Estimated by a model fitted to DFT

Formula, Functional, Remark, Work of separation [J/m2]
PtTe2(0001) deposited on ThRh3(111), estimated r2SCAN+rVV10, -, 2.06
TaSi2(10-11) deposited on AlF3(01-12), estimated r2SCAN+rVV10, this method failed a lab check: work of separation, 0.52
MgO2H2(0001) deposited on SnS2(0001), estimated r2SCAN+rVV10, -, 0.27
cubic PbTiO3(100) deposited on CaHCl(001), estimated r2SCAN+rVV10, -, 0.63
TiGa3(001) deposited on SrS(100), estimated r2SCAN+rVV10, this method failed a lab check: work of separation, 0.78
cubic La(110) deposited on BaPd(010), estimated r2SCAN+rVV10, -, 1.07
Ti2AlN(0001) deposited on Nb5Si3(100), estimated r2SCAN+rVV10, -, 4.42
R-3m CsICl2(12-32) on Pnma Ca2GeO4(100), estimated r2SCAN+rVV10, -, 0.48
Ti3Al(0001) deposited on ε-GaSe(0001), estimated r2SCAN+rVV10, this method failed a lab check: work of separation, 1.24
ZrSi2(001) (C49 type)/Pd(111) interface, estimated r2SCAN+rVV10, "this method has passed no lab check, and failed one on pairs that react", 4.33
CsAgO(110) deposited on Ba3P4(010), estimated r2SCAN+rVV10, -, 0.82
Si-terminated Mo5Si3(110) (W5Si3 type)/V(110) interface, estimated r2SCAN+rVV10, "this method has passed no lab check, and failed one on pairs that react", 4.87
Zr5Si3(10-10) deposited on Ni2Si(100), estimated r2SCAN+rVV10, -, 4.38
PdSi(101) deposited on Ni3Si(111), estimated r2SCAN+rVV10, -, 3.23
cubic GeTe(100) deposited on RuP2(010), estimated r2SCAN+rVV10, -, 1.23
Ir(110) deposited on Pt3Si(11-1), estimated r2SCAN+rVV10, -, 4.26